TiAlGe (space group Cmmm) by ML-r²SCAN → states at Fermi level 0.445 per eV per atom
CsSmSrS3 (space group Cmcm) by ML-r2SCAN and r2SCAN+rVV10 → birefringence 0.176
orthorhombic LaCu<sub>6</sub> by ML-r²SCAN → interband ε2 (1.5 eV) 21.7
P-3m1 MgAl<sub>2</sub>C<sub>2</sub> (10-11) grown on Fm-3m LaP (100) by ML-r2SCAN+rVV10 → shortest distance across 2.35 Å
Al<sub>14</sub>FeTe<sub>7</sub>O<sub>43</sub> (space group P4<sub>2</sub>/mnm) by ML-r2SCAN+rVV10 → Young's modulus 350 GPa
AsSe<sub>2</sub> (space group Cmcm) by ML-r2SCAN+rVV10 → interband ε2 (1.25 eV) 14.2
Se<sub>10</sub>H<sub>12</sub>Mo<sub>4</sub>O<sub>2</sub>SZn (space group P-1) by ML-r2SCAN with spin–orbit coupling → valence spin splitting coefficient α 0.0000 eV Å
LiMg<sub>2</sub>InSe<sub>4</sub> (space group I-42m), (101) face by ML-r2SCAN+rVV10 → tensile surface stress averaged over directions 0.05 N/m
In<sub>3</sub>C<sub>2</sub>F (space group P1) by ML-r²SCAN → interband ε2 (0.75 eV) 6.8
Fe2AlN (space group R-3m) by ML-GGA-PBEsol → magnetisation 0.067 T
La₂Hf₅NbInGe₃Pt₄ (space group Cmmm) by ML-r²SCAN → states at the Fermi level 0.521 per eV per atom
LaPtAl<sub>4</sub>Ge<sub>2</sub> (space group R-3m) by ML-r²SCAN → reflectance (550 nm) 50.4 %
Fm-3m NiSi<sub>2</sub> (110) contact on Pnna BiTaO<sub>4</sub> (110) by ML-r2SCAN+rVV10 with HSE06 band edges (remark: this method failed a lab check) → hole barrier 3.23 eV
Zr<sub>3</sub>Al<sub>3</sub>SnP<sub>2</sub> (space group P-62m) by ML-r²SCAN → elastic constant (C11) 173 GPa
Sc<sub>10</sub>Cu<sub>8</sub>PtAu<sub>8</sub> (space group F-43m) by ML-r²SCAN → cohesive energy 4.47 eV/atom
Co<sub>4</sub>SiH<sub>3</sub>ClO<sub>7</sub> (space group C2/m) by ML-r2SCAN+U and HSE06 → electronic polarisability 17.6 Å³ per formula unit
Mg4ZnGa3 (space group P4/mmm) by ML-r²SCAN → reflectance (550 nm) 75.2 %
interface between Ir (001) and Mo-terminated Mo<sub>2</sub>B (001) (CuAl2 structure) by ML-r2SCAN+rVV10 (remark: this method failed a lab check) → work of adhesion (at most twice the metal's surface energy) 6.3 J/m²
PdSbO (space group P213) by ML-r²SCAN → longitudinal sound speed 4.58 km/s
Zr2W3Re (space group P63/mmc) by ML-r²SCAN → states at the Fermi level 0.521 per eV per atom
P6<sub>3</sub>/mmc InGaO<sub>3</sub> (11-20) grown on Pna2<sub>1</sub> ZnGeN<sub>2</sub> (010) by ML-r2SCAN+rVV10 → interface dipole -0.87 eV
Ti3NiRhIrGa3 (space group P-6) by ML-r²SCAN → interband ε2 (1.5 eV) 34.0
Ba2NiRhP2 (space group Cmc21) by ML-r²SCAN → cohesive energy 4.48 eV/atom
Mg<sub>2</sub>P<sub>7</sub>I (space group P2<sub>1</sub>/m) by ML-r2SCAN+rVV10 → highest phonon frequency 500 cm-1